crystal & functional & remark & electron barrier from the first layer into the second [eV] \\
\hline
interface of In$_{0.4375}$Al$_{0.5625}$As$_{0.8125}$Sb$_{0.1875}$ with GaSb, strained to GaSb (001) & ML-HSE06 + spin-orbit coupling & this method failed a lab check & 0.2 \\